Formula  Functional  Remark  Density (d) [g/cm³]
glassy Zr0.66Ta0.27Hf0.07O2.135  ML-r2SCAN+rVV10  a learned potential made the glass  6.57
glassy In0.67Zn0.27Sn0.06O1.395  ML-r2SCAN+rVV10  a learned potential made the glass  6.62